{"formula": "HfSnO3", "sg": "R3m", "case": "Cl on O's site", "xc": "ML-r2SCAN with HSE06 band edges", "remark": "further charges may be stable", "(0/+) donor level above the valence band [eV]": 3.14}